# A fitted model's guesses (not first-principles results)

We ran ML-r2SCAN+rVV10 on bilayer RhOCl (remark: this method failed a lab check) and found that its work of separation W_sep is 0.265 J m⁻².
When Cr(110)/PbO(001) (litharge type) is calculated with ML-r2SCAN+rVV10 (remark: this method failed a lab check), the W_sep is 0.95 J m⁻².
We ran ML-r2SCAN+rVV10 on PtCoO2(0001) on a CuCrO2(1-102) substrate (remark: this method failed a lab check) and found that its W_sep is 3.35 J m⁻².
When the interface of MgS0.125Se0.0625Te0.8125 with Zn0.125Cd0.25Mg0.625Te on GaSb(001) is calculated with ML-HSE06 + spin-orbit coupling (remark: this method failed a lab check), the CBO (Zn0.125Cd0.25Mg0.625Te relative to MgS0.125Se0.0625Te0.8125) is -0.12 eV.
When a Sb_Sn center in Mg2SnGeP4 (Pc, No. 7) is calculated with ML-HSE (remark: further charges may be stable), the (0/+1) level relative to the valence band maximum is 1.58 eV.
We ran ML-r2SCAN+rVV10 with HSE06 band edges on InN(11-20) on tetragonal HfO2(100) and found that its VBO (InN relative to HfO2) is 1.76 eV.
We ran ML-r²SCAN on the (001) surface of Tb3OsS2 (C2/m) and found that its electron work function is 3.58 eV.
We ran ML-r²SCAN on Li15Y3ScAg5S16 (C2/c, No. 15) and found that its effective mass of electrons is 1.15 m₀.
We ran an ML model of the study of a defect (r2SCAN+rVV10, against HSE06's band edges) on a H_i center in Ag2GeTe2S (Cmc2_1, No. 36) (remark: further charges may be stable) and found that its defect formation energy E_f (EF at midgap, most favorable chemical potentials) is 1.27 eV.
We ran ML-RPBE on the (10-10) face of kappa-Hf9Mo4B and found that its ΔE_C (RPBE) is 0.31 eV.
When ZrCu5 in contact with InAlAs2(001) is calculated with ML-r²SCAN, the γ_int is 0.45 J m⁻².
When SnTe(110) on a hexagonal MoTe2(0001) substrate is calculated with ML-r2SCAN+rVV10 (remark: this method failed a lab check), the W_sep is 0.34 J m⁻².